Estimates, from a fitted model

Columns: ML-estimated hardness [GPa]; ML-estimated enthalpy of formation [eV/atom]; ML-estimated Debye temperature [kelvin]
Al3Sc0.94Y0.06: 1.40 -0.48 594
LiPrSi: 3.99 -0.61 348
Cu<sub>10</sub>Hg<sub>2</sub>Ta<sub>4</sub>Se<sub>13</sub>: 2.75 -0.50 186
scandium orthoarsenate: 8.8 -2.6 584
FeB<sub>6</sub>: 24.0 -0.19 1107
orthorhombic Fe<sub>0.94</sub>Pt<sub>0.06</sub>N (Pnma): 7.3 -0.18 505
EuMgZr: 1.49 -0.09 208
SeN12: 0.88 0.74 169
Al<sub>3</sub>S<sub>4</sub>: 4.24 -1.3 488
La0.31Ho2.69NbO7 (C2221): 8.8 -3.6 435
MnBPd<sub>3</sub>: 4.79 -0.35 285
SrErAgS<sub>3</sub>: 2.27 -1.8 263
Pt<sub>0.72</sub>Au<sub>0.28</sub>: 1.37 0.05 221
Ta<sub>5</sub>Ge<sub>4</sub>: 9.1 -0.38 355
Ca<sub>2</sub>Ba<sub>2</sub>As<sub>2</sub>O: 3.24 -1.8 259
SiYAg<sub>2</sub>: 4.04 -0.45 282
Ti<sub>0.5</sub>V<sub>0.5</sub>C: 32.8 -0.77 914
Ni0.3Au0.7: 2.18 0.03 212
Cs<sub>3</sub>Li<sub>7</sub>VH<sub>6</sub>N<sub>7</sub>: 3.19 -0.61 335
GdSiIr3: 8.2 -0.8 289
Cu6Mg3Ga: 6.2 -0.15 332
Hf0.1Ti0.9: 2.60 -0.04 342
Hf<sub>0.76</sub>Nb<sub>0.24</sub>C<sub>0.94</sub>: 27.3 -1.0 580
ErTl9Te6: 1.03 -0.46 120